Rough figures, taken from calculations and perturbed at random

formula, space group, case, theory, result
InGaZnO4 (IGZO), P2/m, "substitutional Mg impurity at the Zn site paired with a substitutional N impurity at the O site, an ordered alloy", approximate DFT-HSE06, binding energy Eb for neutral defects (positive means attraction) -0.06 eV
HfZrO4 (HZO), Pc, "substitutional N impurity at the O site paired with a substitutional Sr impurity at the Hf site, an ordered alloy", approximate DFT-HSE06, (+/0) donor level above the valence band 1.85 eV